Estimates for ideal, clean interfaces

| compound | method | remark | W_sep [J/m^2] |
|---|---|---|---|
| MnP-type NiGe(011) with a Ni(111) overlayer | ML-r2SCAN+rVV10 | this method has passed no lab check, and failed one on pairs that react | 3.1 |
| Ga2AsP(100) [zincblende (110)]/Sr3Sn2O7(100) | ML-r2SCAN+rVV10 | - | 0.6 |
| LaRh2(100)/Pd7Se2(10-1) | ML-r2SCAN+rVV10 | - | 3.5 |
| TbAs(100)/Co2MnSi(110) | ML-r2SCAN+rVV10 | - | 2.1 |
| Pm-3n Nb3Au(111) on Cmcm TaB(111) | ML-r2SCAN+rVV10 | - | 4.6 |
| LiCl(100)/LaN(100) | ML-r2SCAN+rVV10 | - | 0.8 |
| Pnma SrRuO3(010) on Cc Cu2SnS3(010) | ML-r2SCAN+rVV10 | this method failed a lab check: work of separation | 1.1 |
| F-43m CdTe(110) on P42/mnm MnF2(110) | ML-r2SCAN+rVV10 | - | 0.4 |
| Y2BiO2(101)/SrO(100) | ML-r2SCAN+rVV10 | this method failed a lab check: work of separation | 1.1 |
| CoPt(100)/LaRh(001) | ML-r2SCAN+rVV10 | - | 3.6 |
| Fm-3m Th(110) on Pm-3n Nb3Au(100) | ML-r2SCAN+rVV10 | - | 3.4 |
| MgCu2(111)/Mg2Sn(111) | ML-r2SCAN+rVV10 | this method failed a lab check: work of separation | 2.3 |